According to ML-r²SCAN+U, NiCoF4 (P-1, triclinic) has a SOC-corrected formation energy of -2.28 eV atom⁻¹.
According to ML-r²SCAN+rVV10, Mg2SrSe3 (P-3m1, trigonal) (T = 300 K) has a heat-capacity-weighted anharmonic phonon linewidth as a percentage of frequency of 3.47.
At the ML-r²SCAN, against HSE06's band edges level, a Ni interstitial defect (Ni_i) in Ta7InO19 (P-6c2, hexagonal) shows an energy separation between the deepest defect level and the nearest band edge of 1.27 eV.
At the ML-DFT-r2SCAN level, Sr2Au4Ga3Si (P-4m2) shows an ε2^inter(0.75 eV) of 49.4.
According to ML-DFT-r2SCAN, Na4HReO6 (C2/m) has a predicted band gap with SOC of 2.63 eV.
According to ML-DFT-r2SCAN, La5Ag4Zn (P4/mmm) has a total density of states (TDOS) at EF of 0.81 per eV per atom.
At the ML-DFT-r2SCAN level, Ni4La2HfAs4 (Pm, monoclinic) shows an elastic tensor component C11 of 184 GPa.
At the ML-r²SCAN + spin-orbit coupling level, WSc2Ra3O9 (P-3m1, trigonal) shows a coefficient α of the SOC-induced valence-band spin splitting of 0.0000 eV Å.
At the ML-DFT-r2SCAN level, Be2RbF7 (C2/c, monoclinic) shows an energy distance from the lowest conduction band to the next of 0.03 eV.
At the ML-DFT-r2SCAN level, AuPd9Sb2 (P4/mmm, tetragonal) shows a bulk modulus of elasticity of 167 GPa.
According to ML-r²SCAN+U+rVV10, the (-111) surface of Cu3Ag2F10 (P1, triclinic) has a predicted electronic band gap of the surface of 0.38 eV.
At the ML-DFT-r2SCAN level, Mn3CoN4 (Cmmm, orthorhombic) shows an energy of the lowest non-ferromagnetic order relative to the ferromagnetic state of -66 meV per magnetic atom.
According to ML-DFT-r2SCAN, NiY2V3 (Pbam, orthorhombic) has a R(550 nm) of 53.9 %.
At the ML-r²SCAN+rVV10 shifted to the HSE06 gap level, C14H14Mn2N2O12Pt (P-1, triclinic) shows a birefringence Δn at long wavelengths of 0.271.
At the ML-r²SCAN+rVV10 level, SnTiS6 (C2/m, monoclinic) shows a mean sound speed of 2.55 km/s.
According to ML-r²SCAN+U, RuCrP2O8 (P2_1/m, monoclinic) (T = 300 K) has a percentage share of four-phonon interactions in the scattering of heat-conducting phonons of 5.26.